formula; symmetry; theory; ionisation energy [eV]
(01-12) F3N3O3 surface; R-3; ML-r2SCAN+rVV10; 8.1
(100) GaHgInO2S2 surface; C2; ML-r2SCAN; 6.3
(001) As2O8W surface; Pmmn; ML-r2SCAN+rVV10; 9.1
(110) GeS4Sn surface; I-4; ML-r2SCAN+rVV10; 6.2